Rough figures, taken from calculations and perturbed at random

We ran approximate HSE06 on a nearest-neighbor pair of F on the O site and a F_O substitution in wurtzite BeO and found that its E_B (neutral) is 2.31 eV.